Surrogate-model predictions

| Crystal | Theory | Remark | Interfacial work of separation [J m⁻²] |
|---|---|---|---|
| P-6m2 ZrTe (10-10)/P63/mmc Ru (10-11) interface | ML-estimated r2SCAN+rVV10 | - | 2.2 |
| Pt(001) on Ni2Si(101) (Co2Si structure) | ML-estimated r2SCAN+rVV10 | this method has passed no lab check, and failed one on pairs that react | 4.5 |
| Pm-3m TbMg(100) on Im-3m Na(100) | ML-estimated r2SCAN+rVV10 | - | 0.9 |
| I4/mmm WSi2 (110)/Cmc21 Cs2S3 (110) interface | ML-estimated r2SCAN+rVV10 | this method failed a lab check: work of separation | 0.8 |
| P4/mbm Hf3Ge2(100) on I-4 ZnGa2S4(100) | ML-estimated r2SCAN+rVV10 | this method failed a lab check: work of separation | 2.5 |
| I4/mmm MoSi2(101) on R3m KNO3(11-20) | ML-estimated r2SCAN+rVV10 | this method failed a lab check: work of separation | 1.1 |
| Im-3m W (110)/C2/c SrAl4O7 (001) interface | ML-estimated r2SCAN+rVV10 | this method failed a lab check: work of separation | 2.3 |
| Pm-3n Cr3Si (111)/R3m InSe (0001) interface | ML-estimated r2SCAN+rVV10 | this method failed a lab check: work of separation | 1.8 |
| P63/mmc Sr (10-11)/F-43m BeTe (110) interface | ML-estimated r2SCAN+rVV10 | this method failed a lab check: work of separation | 0.8 |
| Pnnm Pd2B (101)/Pnna BiNbO4 (010) interface | ML-estimated r2SCAN+rVV10 | this method failed a lab check: work of separation | 0.9 |
| Pca21 HfO2(110) on Fm-3m Cs2TeCl6(110) | ML-estimated r2SCAN+rVV10 | - | 0.4 |
| Aem2 Ta3S2 (010)/P6/mmm YGa2 (11-20) interface | ML-estimated r2SCAN+rVV10 | - | 1.1 |
| Fm-3m RbBr(100) on P-4m2 CdZnTe2(100) [zincblende (110)] | ML-estimated r2SCAN+rVV10 | - | 0.2 |
| Im-3m Fe (100)/Pm-3m TmAu (111) interface | ML-estimated r2SCAN+rVV10 | - | 2.8 |
| Pm-3m FeRh (100)/Fd-3m YPt2 (110) interface | ML-estimated r2SCAN+rVV10 | - | 3.6 |
| Fm-3m Co (110)/F-43m BAs (110) interface | ML-estimated r2SCAN+rVV10 | this method failed a lab check: work of separation | 3.3 |
| Cmcm YGe3 (021)/P-62m TaN (10-10) interface | ML-estimated r2SCAN+rVV10 | - | 2.7 |
| Im-3m Nb (111)/P6/mmm LaGa2 (10-11) interface | ML-estimated r2SCAN+rVV10 | - | 2.8 |
| F-43m YNiBi (100)/F-43m DyNiSb (100) interface | ML-estimated r2SCAN+rVV10 | - | 2.6 |
| Im-3m Ir3Ge7(110) on Fm-3m PbF2(110) | ML-estimated r2SCAN+rVV10 | this method failed a lab check: work of separation | 1.1 |
| R-3m Bi4Se3 (0001)/P42/mnm CrO2 (101) interface | ML-estimated r2SCAN+rVV10 | - | 0.6 |
| Nb (110)/Al-terminated Ta2AlC (0001) interface | ML-estimated r2SCAN+rVV10 | this method has passed no lab check, and failed one on pairs that react | 4.1 |
| I4/mmm Hf3Te2(001) on Pmc21 ScAlN2(010) [wurtzite (10-10)] | ML-estimated r2SCAN+rVV10 | this method failed a lab check: work of separation | 0.7 |
| C2/c Pd5B2 (100)/Pnma TlAgTe (100) interface | ML-estimated r2SCAN+rVV10 | this method failed a lab check: work of separation | 1.7 |
| Be (0001)/ε-TaN-type TaN (10−11) interface | ML-estimated r2SCAN+rVV10 | this method has passed no lab check, and failed one on pairs that react | 3.1 |
| P63/mmc RhTe(10-10) on F-43m GaP(100) | ML-estimated r2SCAN+rVV10 | this method failed a lab check: work of separation | 1.7 |
| P63mc Ru7B3 (0001)/Fm-3m Li2Se (111) interface | ML-estimated r2SCAN+rVV10 | this method failed a lab check: work of separation | 1.5 |
| P42/nmc HfO2 (101)/P63/mmc GaS (0001) interface | ML-estimated r2SCAN+rVV10 | - | 0.5 |
| Fm-3m ScS (100)/P42/n Hf3Ge (100) interface | ML-estimated r2SCAN+rVV10 | - | 2.3 |
| P63/mmc Pt2Si3 (10-10)/Fm-3m BaO (100) interface | ML-estimated r2SCAN+rVV10 | this method failed a lab check: work of separation | 1.5 |
| Fm-3m HgPo (100)/F-43m BP (110) interface | ML-estimated r2SCAN+rVV10 | this method failed a lab check: work of separation | 1.2 |
| I4/mmm La2BiO2 (103)/Fm-3m Al (110) interface | ML-estimated r2SCAN+rVV10 | - | 1.3 |